Output of a DFT surrogate for materials that may not exist (not simulated directly):

With ML-r²SCAN, we obtain for Sc3Si on amorphous HfO2 (remark: a learned potential made the glass; this method failed a lab check) an effective work function of 3.33 eV. With ML-r²SCAN, we obtain for a largely disordered La₃Ru electrode on a-Al₂O₃, with 7 interfacial O atoms per nm² (remark: a learned potential made the glass; this method failed a lab check) an effective work function of 3.01 eV. Calculations on Ta3Ru on amorphous Al2O3 with ML-r²SCAN (remark: a learned potential made the glass; this method failed a lab check) yield an effective work function of 3.91 eV. With ML-r²SCAN, we obtain for an AgNb electrode on a-HfO₂ (remark: a learned potential made the glass; this method failed a lab check) an effective work function of 3.83 eV. With ML-r²SCAN, we obtain for a crystalline Ti₃NiN₄ electrode on a-HfSiO₄ (remark: a learned potential made the glass; this method failed a lab check) an effective work function of 4.19 eV. Calculations on a largely disordered SrZr electrode on a-Al₂O₃, with 7 interfacial O atoms per nm² with ML-r²SCAN (remark: a learned potential made the glass; this method failed a lab check) yield an effective work function of 3.05 eV. With ML-r²SCAN, we obtain for an Au₃Fe electrode on a-HfSiO₄ (remark: a learned potential made the glass; this method failed a lab check) an effective work function of 4.90 eV. Calculations on a crystalline Hf₃Al electrode on a-HfO₂ with ML-r²SCAN (remark: a learned potential made the glass; this method failed a lab check) yield an effective work function of 3.56 eV. With ML-r²SCAN, we obtain for a crystalline W₃TaC₄ electrode on a-ZrO₂ (remark: a learned potential made the glass; this method failed a lab check) an effective work function of 4.04 eV. Calculations on a crystalline BaTa electrode on a-HfO₂ with ML-r²SCAN (remark: a learned potential made the glass; this method failed a lab check) yield an effective work function of 3.27 eV. Calculations on a NbW electrode on a-HfO₂ with ML-r²SCAN (remark: a learned potential made the glass; this method failed a lab check) yield an effective work function of 3.77 eV. With ML-r²SCAN, we obtain for PbTi on amorphous SiO2 (remark: a learned potential made the glass; this method failed a lab check) an effective work function of 4.14 eV. With ML-r²SCAN, we obtain for an Ag₃Ta electrode on a-ZrO₂ (remark: a learned potential made the glass; this method failed a lab check) an effective work function of 3.97 eV. With ML-r²SCAN, we obtain for a La₃Si electrode on a-ZrO₂ (remark: a learned potential made the glass; this method failed a lab check) an effective work function of 3.54 eV. With ML-r²SCAN, we obtain for a Sr₃Hf electrode on a-SiO₂ (remark: a learned potential made the glass; this method failed a lab check) an effective work function of 2.89 eV. With ML-r²SCAN, we obtain for a largely disordered Al₃Hf electrode on a-ZrO₂, with 7 interfacial O atoms per nm² (remark: a learned potential made the glass; this method failed a lab check) an effective work function of 3.50 eV. With ML-r²SCAN, we obtain for a crystalline W₃TiC₄ electrode on a-ZrO₂ (remark: a learned potential made the glass; this method failed a lab check) an effective work function of 4.17 eV. Calculations on ZrY on amorphous ZrO2 with ML-r²SCAN (remark: a learned potential made the glass; this method failed a lab check) yield an effective work function of 3.60 eV. With ML-r²SCAN, we obtain for an Os₃Ti electrode on a-Al₂O₃, with 7 interfacial O atoms per nm² (remark: a learned potential made the glass; this method failed a lab check) an effective work function of 5.16 eV. Calculations on a Mo₃Ta electrode on a-HfO₂ with ML-r²SCAN (remark: a learned potential made the glass; this method failed a lab check) yield an effective work function of 3.82 eV. With ML-r²SCAN, we obtain for a crystalline AgTi electrode on a-ZrO₂ (remark: a learned potential made the glass; this method failed a lab check) an effective work function of 3.68 eV. Calculations on a Nb₃Be electrode on a-HfO₂ with ML-r²SCAN (remark: a learned potential made the glass; this method failed a lab check) yield an effective work function of 3.75 eV. Calculations on an Al₃Ag electrode on a-SiO₂ with ML-r²SCAN (remark: a learned potential made the glass; this method failed a lab check) yield an effective work function of 3.90 eV. With ML-r²SCAN, we obtain for a crystalline HfAlN₂ electrode on a-ZrO₂ (remark: a learned potential made the glass; this method failed a lab check) an effective work function of 3.60 eV. With ML-r²SCAN, we obtain for an InSi₃ electrode on a-ZrO₂ (remark: a learned potential made the glass; this method failed a lab check) an effective work function of 3.92 eV. Calculations on Be3W on amorphous HfO2 with ML-r²SCAN (remark: a learned potential made the glass; this method failed a lab check) yield an effective work function of 3.66 eV. With ML-r²SCAN, we obtain for a Pt₃Lu electrode on a-Al₂O₃, with 7 interfacial O atoms per nm² (remark: a learned potential made the glass; this method failed a lab check) an effective work function of 5.62 eV. With ML-r²SCAN, we obtain for Tl3Cu on amorphous ZrO2 (remark: a learned potential made the glass; this method failed a lab check) an effective work function of 3.92 eV. With ML-r²SCAN, we obtain for a crystalline CdOs electrode on a-ZrO₂, with 4.5 interfacial O atoms per nm² (remark: a learned potential made the glass; this method failed a lab check) an effective work function of 4.69 eV. With ML-r²SCAN, we obtain for a NbBe electrode on a-HfO₂, with 2 interfacial O atoms per nm² (remark: a learned potential made the glass; this method failed a lab check) an effective work function of 3.80 eV. With ML-r²SCAN, we obtain for a Hf₃Pt electrode on a-SiO₂ (remark: a learned potential made the glass; this method failed a lab check) an effective work function of 3.71 eV. Calculations on a crystalline Re₃Cr electrode on a-Al₂O₃, with 4.5 interfacial O atoms per nm² with ML-r²SCAN (remark: a learned potential made the glass; this method failed a lab check) yield an effective work function of 4.83 eV.